Output of a DFT surrogate for known or invented materials (not calculations)

crystal	space group	case	theory	remark	result
monolayer SnSe on RhTe2	-	-	ML-r2SCAN+rVV10	-	unrelaxed work of adhesion 0.4 J m⁻²
MnIrPt6	C2/m	-	ML-r2SCAN meta-GGA	-	elastic shear modulus 92 GPa
lanthanum gallium silicide (La₆GaSi₂)	P6̄2m	(112̄0) face	ML-r2SCAN+rVV10	-	surface energy per unit area 1.0 J m⁻²
amorphous Hf51Sn20W18Zn11 oxide	-	-	ML-r2SCAN+rVV10	a learned potential made the glass	energy of formation ΔE_f -2.8 eV per atom
BeO(0001)A on top of WSe₂(0001)	-	-	ML-r2SCAN+rVV10 with HSE06 band edges	-	valence band offset E_v(BeO) − E_v(WSe₂) -2.5 eV
intermetallic Ir₆InAl₄Sn	P6/mmm	(112̄1) face	an ML model of the study of adsorption in HSE06+D4 (starting from r2SCAN's structures)	-	HSE06-D4 adsorption energy of CO -2.3 eV
lithium molybdenum oxide (Li₂MoO₄)	Fddd	H in an interstitial position (Hᵢ)	an ML model of the study of a defect (r2SCAN, against HSE06's band edges)	further charges may be stable	defect formation energy E_f (E_F at midgap, most favorable chemical potentials) 0.7 eV
sodium rhodium vanadium sulfide (Na₄Rh₃VS₈)	R3̄m	(011̄2) face, from the bulk band edges	ML-r2SCAN meta-GGA	-	ionization potential (IP) 4.7 eV
InₓAl₁₋ₓP (x = 0.6875)–InₓAl₁₋ₓAs (x = 0.25) heterointerface, pseudomorphic on InP(001)	-	-	ML-HSE06+SOC	this method failed a lab check	conduction band offset E_c(In₀.₂₅Al₀.₇₅As) − E_c(In₀.₆₈₇₅Al₀.₃₁₂₅P) 0.1 eV
Co alloyed with C (T = 700 K)	-	-	ML-r2SCAN meta-GGA	-	Gibbs free energy of grain boundary segregation -0.7 eV
BL CoPtTe₄	-	-	ML-r2SCAN+rVV10	this method failed a lab check	interlayer separation energy 0.72 J m⁻²
Cu₂Ge₈Se₃Br₂	Pbcm	-	ML-r2SCAN+rVV10	-	enthalpy of formation -0.2 eV per atom
Mg2CuIn4	Cmcm	(010) surface	ML-r2SCAN meta-GGA	-	surface energy per unit area 0.6 J m⁻²
silicon lanthanum oxide glass (La/(Si+La) = 0.07)	-	-	ML-HSE06 hybrid DFT	a learned potential made the glass	estimated band gap (tail states included) 6.2 eV
Si₁₋ₓSnₓ (x = 0.0625)–ZnS₁₋ₓTeₓ (x = 0.5625) heterointerface, pseudomorphic on Si₀.₅Ge₀.₅(001)	-	-	ML-HSE06+SOC	this method failed a lab check	valence band offset E_v(Si₀.₉₃₇₅Sn₀.₀₆₂₅) − E_v(ZnS₀.₄₃₇₅Te₀.₅₆₂₅) 0.2 eV
YScₓIn₁₋ₓO₃ (x = 0.75)–KTaO₃ heterointerface, pseudomorphic on KTaO₃(001)	-	-	an ML model of a dielectric-dependent hybrid+SOC	this method failed a lab check	conduction band offset E_c(KTaO₃) − E_c(YSc₀.₇₅In₀.₂₅O₃) -2.8 eV
β-Al₁.₅In₀.₂₅Ga₀.₂₅O₃–β-AlₓIn₁₋ₓGaO₃ (x = 0.75) heterointerface, pseudomorphic on β-Al₀.₂₅Ga₁.₇₅O₃(010)	-	-	an ML model of a dielectric-dependent hybrid+SOC	this method failed a lab check	valence band offset E_v(β-Al₁.₅In₀.₂₅Ga₀.₂₅O₃) − E_v(β-Al₀.₇₅In₀.₂₅GaO₃) -0.2 eV
MgTa2O6	P321	(03-32) surface, from the bulk band edges	ML-r2SCAN meta-GGA	-	ionization potential (IP) 8.1 eV
MgZn2-type ScRe₂	-	(101̄1) face	ML-r2SCAN meta-GGA	-	surface energy per unit area 2.8 J m⁻²
Nb–Ta–N glass (13 at.% Nb, 9 at.% Ta and 78 at.% N)	-	-	ML-r2SCAN meta-GGA	a learned potential made the glass	density 5.6 g/cm3
SmBiAl₂Mo₂O₁₂	P3̄	at 300 K	ML-r2SCAN+U	-	isotopically pure lattice thermal conductivity 2.5 W/m·K
In₀.₀₆₂₅Al₀.₆₂₅Ga₀.₃₁₂₅N–InₓAl₁₋ₓN (x = 0.25) heterointerface, pseudomorphic on AlN(0001)	-	-	ML-HSE06+SOC	this method failed a lab check	conduction band offset E_c(In₀.₂₅Al₀.₇₅N) − E_c(In₀.₀₆₂₅Al₀.₆₂₅Ga₀.₃₁₂₅N) -0.6 eV
La2CuGaSe5	Cmc21	P on Se's site	ML-HSE06 hybrid DFT	further charges may be stable	acceptor ionization energy (0/-1) 0.6 eV
Nb12CuAl3	Pmmm	(010) surface	ML-r2SCAN meta-GGA	-	E_vac − E_F 4.0 eV
K2Li2ZrS4	C2/m	-	ML-HSE06 hybrid DFT	-	estimated E_gap 2.2 eV
cobalt zirconium sulfide (CoZr₂S₄)	C2/m	Co–Zr exchange defect, charge: 0	ML-r2SCAN meta-GGA	-	antisite pair formation energy (nearby sites) 1.9 eV
CaMo2O7	P21/c	Ca and Mo on each other's sites, charge: 0	ML-r2SCAN meta-GGA	-	antisite pair formation energy (nearby sites) 5.3 eV
intermetallic ScMn	C2	(1 0 0) face	ML-DFT-LDA	-	surface energy per unit area 1.7 J m⁻²
BL V₂CSe₂	-	-	ML-r2SCAN+rVV10	this method failed a lab check	interlayer separation energy 0.39 J m⁻²
europium aluminum tin oxide (Eu₂AlSnO₅)	Ima2	neutral O-site vacancy (VO), O-rich	ML-r2SCAN meta-GGA	-	defect formation enthalpy ΔH_f 4.8 eV
manganese rhenium fluoride (MnReF₆)	R3̄	-	ML-r2SCAN+U	-	electron band mass 17 m_e
calcium manganese selenide (Ca₅MnSe₆)	C2/m	-	ML-r2SCAN meta-GGA	-	enthalpy of formation -2.0 eV per atom